Values estimated by a neural network for possibly hypothetical materials.

Within ML-HSE06 hybrid DFT, the (10-14) surface of MgCdS2 (space group R3m) (from the bulk band edges) is found to have an ionization potential of 6.66 eV.
The (10-14) surface of Ba2OSe (space group R-3m) (from the bulk band edges) was studied in ML-r2SCAN+rVV10, where its ionization potential equals 3.93 eV.
Within ML-r2SCAN meta-GGA, a (100)-oriented surface of AgZn(SO4)F (space group C2/c) (from the bulk band edges) is found to have an ionization potential of 6.86 eV.
The (001) surface of Cs2Rb3IO6 (space group C2/m) (from the bulk band edges) was studied in ML-HSE06 hybrid DFT, where its ionization potential equals 2.74 eV.
Within ML-HSE06 hybrid DFT, a (110)-oriented surface of C17H13N3O2S (space group P-1) (from the bulk band edges) is found to have an ionization potential of 5.89 eV.
Within ML-HSE06 hybrid DFT, a (001)-oriented surface of RaCa2Ge3O9 (space group P-1) (from the bulk band edges) is found to have an ionization potential of 6.63 eV.
A (032)-oriented surface of AgGaSi2P4 (space group Pc) (from the bulk band edges) was studied in ML-HSE06 hybrid DFT, where its ionization potential equals 5.69 eV.
Within ML-r2SCAN+U, a (11-20)-oriented surface of La2CoSO6 (space group R-3) (from the bulk band edges) is found to have an ionization potential of 5.48 eV.
A (110)-oriented surface of LaAgW2O8 (space group C2/m) (from the bulk band edges) was studied in ML-HSE06 hybrid DFT, where its ionization potential equals 7.14 eV.
A (0001)-oriented surface of Ba3Y(AlO3)3 (space group R-3) (from the bulk band edges) was studied in ML-r2SCAN meta-GGA, where its ionization potential equals 4.76 eV.
A (211)-oriented surface of K2BP6 (space group I-43d) (from the bulk band edges) was studied in ML-r2SCAN meta-GGA, where its ionization potential equals 4.39 eV.
Within ML-HSE06 hybrid DFT, a (111)-oriented surface of BaGeO3 (space group Cmme) (from the bulk band edges) is found to have an ionization potential of 7.01 eV.
A (11-20)-oriented surface of Gd2NiO4 (space group P63) (from the bulk band edges) was studied in ML-r2SCAN+U, where its ionization potential equals 4.15 eV.
Within ML-HSE06 hybrid DFT, a (102)-oriented surface of GeSbP (space group P21) (from the bulk band edges) is found to have an ionization potential of 5.13 eV.
A (110)-oriented surface of Be3HgS4 (space group Pmn21) (from the bulk band edges) was studied in ML-r2SCAN meta-GGA, where its ionization potential equals 6.25 eV.
A (01-1)-oriented surface of C11H9N3O (space group P-1) (from the bulk band edges) was studied in ML-HSE06 hybrid DFT, where its ionization potential equals 5.87 eV.